# Properties predicted by machine learning for real and hypothetical materials

When the InSe monolayer/Mo(111) interface is calculated with ML-r2SCAN+rVV10, the work of adhesion W_adh for rigid separation is 4.2 J m-2.
When the MoTe2 monolayer/NiSi2(111) interface is calculated with ML-r2SCAN+rVV10, the work of adhesion W_adh for rigid separation is 0.4 J m-2.
When monolayer HfSe2 on VTe2 is calculated with ML-r2SCAN+rVV10, the work of adhesion W_adh for rigid separation is 0.3 J m-2.
We ran ML-r2SCAN+rVV10 on the PtTe2 monolayer/Ru(10-10) interface and found that its work of adhesion W_adh for rigid separation is 2.3 J m-2.